Estimates, from a fitted model

Columns: ML-estimated work function φ [eV]; ML-estimated average atomic volume [Å³ per atom]
La0.84Sr0.16MnO3 4.46, 12.03
C2Si13 4.74, 16.96
CH6NPdCl3 5.18, 13.06
AlB6 (#221) 4.84, 8.57
Yb0.8Dy0.2 2.69, 39.2
B6Ge3SrV5 3.61, 11.77
Co2CuS3 5.18, 15.53
BaNi1.31Co0.69As2 3.26, 20.1
Ca0.03Eu0.97 2.53, 47.6
GaSSn 4.78, 24.8
AsCu3S3 5.16, 18.07
GeS0.24Se0.76 5.15, 22.2
ScGe15H19Pt9 4.65, 12.66
Te3H2N12O 5.22, 15.30
GaO6 6.11, 13.65
Ru0.9Co0.1O2 5.86, 10.34